Estimated by a model fitted to DFT

| Compound | Symmetry | Case | Theory | Remark | Result |
|---|---|---|---|---|---|
| carbon (C) | Fd-3m | (S_C–Zr_C) defect complex | ML-estimated DFT-HSE06 | shallow levels aren't counted | (0/1+) thermodynamic transition level above the valence band edge 3.23 eV |
| hafnium(IV) oxide (HfO2) | Pca21 | complex formed by a F-on-O substitution and vanadium in an interstitial position | estimated DFT-HSE06 | - | pair binding energy (> 0 is attractive) for F_O^{1-} + vanadium_i^{3-} ⇌ (F_O-vanadium_i)^{4-} 0.76 eV |
| anatase titanium(IV) oxide | - | (C_Ti–Hf_Ti) defect complex | ML-predicted DFT-HSE06 | shallow levels aren't counted | (0/1+) thermodynamic transition level below the conduction band edge 2.88 eV |
| 4H-carborundum | - | (B_Si–Ga_C) defect complex | ML-predicted DFT-HSE06 | - | pair binding energy (> 0 is attractive) for B_Si^{1-} + Ga_C^{1-} ⇌ (B_Si-Ga_C)^{2-} 0.07 eV |
| α-quartz silicon(IV) oxide | P3221 | (Ge_Si–Cr_i) defect complex | estimated DFT-HSE06 | - | pair binding energy (> 0 is attractive) for neutral pair from neutral constituents 0.92 eV |
| elemental silicon (Si) | - | (Te_Si–Li_i) defect complex | ML-DFT-HSE06 | - | pair binding energy (> 0 is attractive) for Te_Si^{2+} + Li_i^{1+} ⇌ (Te_Si-Li_i)^{3+} -0.74 eV |
| bixbyite In2O3 | Ia-3 | Y on In's site next to interstitial vanadium (V, which isn't a vacancy) | ML-predicted DFT-HSE06 | shallow levels aren't counted | (2+/3+) thermodynamic transition level above the valence band edge 1.97 eV |
| gallium mononitride (GaN) | - | (In_Ga–Vac_Ga) defect complex | ML-predicted DFT-HSE06 | - | pair binding energy (> 0 is attractive) for Fermi energy at the conduction band edge 0.09 eV |
| α-aluminum(III) oxide | R-3c | (Mn_Al–W_Al) defect complex | surrogate DFT-HSE06 | shallow levels aren't counted | (0/1+) thermodynamic transition level below the conduction band edge 4.37 eV |
| indium monophosphide (InP) | - | (Na_In–Vac_In) defect complex | ML-DFT-HSE06 | - | pair binding energy (> 0 is attractive) for Na_In^{0} + Vac_In^{0} + h⁺ ⇌ (Na_In-Vac_In)^{1+} 1.53 eV |
| aluminium nitride (AlN) | - | (Ba_Al–Ga_N) defect complex | ML-predicted DFT-HSE06 | shallow levels aren't counted | (3−/2−) thermodynamic transition level above the valence band edge 5.15 eV |
| rock salt zirconium(III) nitride | Fm-3m | vacancy-assisted diffusion of substitutional P on N sites | surrogate DFT-r2SCAN | - | migration barrier 4.07 eV |
| m-zirconium(IV) oxide | - | (H_i–Li_i) defect complex | surrogate DFT-HSE06 | shallow levels aren't counted | (0/2+) thermodynamic transition level above the valence band edge 3.71 eV |
| rhombohedral LaAlO3 | R-3c | Ag on La's site next to Ge on Al's site | surrogate DFT-HSE06 | shallow levels aren't counted | (1−/0) thermodynamic transition level above the valence band edge 0.94 eV |
| hafnium zirconate (HfZrO4) | Pc | (Vac_Hf–Vac_Hf) defect complex, ordered alloy structure | estimated DFT-HSE06 | - | pair binding energy (> 0 is attractive) for Vac_Hf^{2-} + Vac_Hf^{1-} ⇌ (Vac_Hf-Vac_Hf)^{3-} 1.27 eV |
| CdTe | F-43m | C migration by the vacancy mechanism, zinc-blende, on Te's site, paired with a vacancy of Te, charge 0 | ML-estimated DFT-r2SCAN | - | migration barrier 1.67 eV |
| β-Si3N4 | P63/m | As on Si's site next to Sn on Si's site | ML-predicted DFT-HSE06 | - | pair binding energy (> 0 is attractive) for Fermi energy at the conduction band edge -1.53 eV |
| hexagonal boron nitride | - | (W_B–Mn_i) defect complex | ML-DFT-HSE06 | - | pair binding energy (> 0 is attractive) for W_B^{0} + Mn_i^{0} ⇌ (W_B-Mn_i)^{0} 2.54 eV |
| fluorite ceric oxide | - | (Zr_Ce–Ni_i) defect complex | ML-estimated DFT-HSE06 | - | pair binding energy (> 0 is attractive) for Zr_Ce^{0} + Ni_i^{3+} ⇌ (Zr_Ce-Ni_i)^{3+} 0.65 eV |
| 2H-moly disulfide | - | (La_Mo–Si_S) defect complex | ML-predicted DFT-HSE06 | - | pair binding energy (> 0 is attractive) for neutral pair from neutral constituents 0.86 eV |
| 2H-tungsten(IV) selenide | - | (Ti_W–Ti_W) defect complex | ML-DFT-HSE06 | - | pair binding energy (> 0 is attractive) for Fermi energy at mid-gap -0.32 eV |
| zinc blende SiGe | - | (Ga_Si–S_Si) defect complex, ordered alloy structure | ML-estimated DFT-HSE06 | - | pair binding energy (> 0 is attractive) for Ga_Si^{1-} + S_Si^{2+} ⇌ (Ga_Si-S_Si)^{1+} 0.63 eV |
| C-type scandium sesquioxide | - | (Al_Sc–Ni_i) defect complex | ML-predicted DFT-HSE06 | - | pair binding energy (> 0 is attractive) for Al_Sc^{1-} + Ni_i^{1-} ⇌ (Al_Sc-Ni_i)^{2-} 0.72 eV |
| beta-Ga2O3 | C2/m | vacancy of O next to interstitial Co | ML-predicted DFT-HSE06 | shallow levels aren't counted | (3+/4+) thermodynamic transition level above the valence band edge 1.75 eV |
| magnesium monoxide (MgO) | - | (Be_Mg–Ga_O) defect complex | surrogate DFT-HSE06 | - | pair binding energy (> 0 is attractive) for Be_Mg^{0} + Ga_O^{3+} ⇌ (Be_Mg-Ga_O)^{3+} 2.38 eV |